At the ML-r2SCAN level, a dilute Sn impurity in silicon (space group Im-3m, no. 229) shows a ΔH_sol (elemental solute reference) of 1.4 eV.
According to ML-r2SCAN, a dilute Mo solute in Mn (space group P4132) has a ΔH_sol (elemental solute reference) of 0.3 eV.
According to ML-r2SCAN, a dilute Cu impurity in zirconium (space group P6_3/mmc, no. 194) has a ΔH_sol (elemental solute reference) of 0.6 eV.
According to ML-r2SCAN, a dilute Pd solute in In (space group Fm-3m) has a ΔH_sol (elemental solute reference) of -0.6 eV.
At the ML-r2SCAN level, a dilute Zn impurity in fcc copper shows a ΔH_sol (elemental solute reference) of -0.3 eV.
At the ML-r2SCAN level, a dilute Al impurity in body-centered cubic molybdenum shows a ΔH_sol (elemental solute reference) of -0.7 eV.
According to ML-r2SCAN, a dilute Sn impurity in bcc chromium has a ΔH_sol (elemental solute reference) of 1.1 eV.
According to ML-r2SCAN, a dilute Mn solute in Sn (space group I41/amd) has a ΔH_sol (elemental solute reference) of 0.5 eV.
According to ML-r2SCAN, a dilute Mo solute in Rh (space group I-43m) has a ΔH_sol (elemental solute reference) of -1.1 eV.
At the ML-r2SCAN level, a dilute Te solute in Co (space group Im-3m) shows a ΔH_sol (elemental solute reference) of 1.4 eV.
According to ML-r2SCAN, a dilute Ga solute in Ti (space group P63/mmc) has a ΔH_sol (elemental solute reference) of -1.1 eV.